Estimated by a model fitted to DFT

4H-SiC, Cl on C's site next to interstitial Cu / ML-estimated HSE06 (remark: shallow levels aren't counted) / energy of the +4/+2 transition above the valence band top: 0.87 eV